This document contains no calculations or measurements, only machine-learned estimates of what each named method would give. Some random noise has been added.

Estimated binding energy of the complex (neutral pair from neutral constituents, positive = bound) for a defect pair of As incorporated on the O sublattice and the Mn interstitial (As_O–Mn_i) in hexagonal lanthana (P-3m1) (ML-estimated HSE06 hybrid DFT): 3.4 eV.
If ML-estimated HSE06 hybrid DFT is used for a vacancy of Zn next to B on Zn's site in InGaZnO4 (P2/m, an ordered alloy), the resulting pair binding energy (> 0 is attractive) for neutral pair from neutral constituents is about 2.49 eV.
Note that the ML-estimated r2SCAN meta-GGA best-site segregation energy for Te occupying one Ge site located at the Ge (001)/Cr (bcc) boundary (remark: an idealized interface) is -2.6 eV.
Checked the ML-estimated HSE06 hybrid DFT interstitial detachment energy (cost of moving the added interstitial far from the cluster, all species neutral) for the vacancy-centred Se4V cluster in elemental silicon-I after capturing Zr at an interstitial site and got 1.2 eV.
Applied to Al on W's site next to Fe on W's site in 2H-WSe2 (P63/mmc), ML-estimated HSE06 hybrid DFT gives the binding energy (neutral pair from neutral constituents, positive if bound) as 1.1 eV.
Within the ML-estimated HSE06 hybrid DFT approximation, the E_b (energy cost of separating the pair) for neutral pair from neutral constituents for Cu on Ge's site next to F on Ge's site in zinc-blende SiGe (F-43m, an ordered alloy) takes the value 1.4 eV.
The pair binding energy (neutral defects, > 0 is attractive) obtained with ML-estimated HSE06 hybrid DFT for Co on the Zn site adjacent to the Ru interstitial in zinc-blende ZnS (F-43m) is 2.12 eV.
Note that the ML-estimated r2SCAN meta-GGA minimum segregation energy (interface minus semiconductor interior, at the most favourable site) for Cu at an interstitial site where K meets Si (111) (remark: an idealized interface) is about -1.03 eV.
In ML-estimated r2SCAN meta-GGA, the segregation energy per dopant atom associated with an interstitial Sc atom at the Si (111) face beneath a layer of Hf3Si2 (remark: an idealized interface) is -1.8 eV.
Density functional theory with ML-estimated r2SCAN meta-GGA puts the best-site segregation energy for the Cu interstitial in the interfacial region of Ta3Sn/Si (111) (remark: an idealized interface) at -2.0 eV.
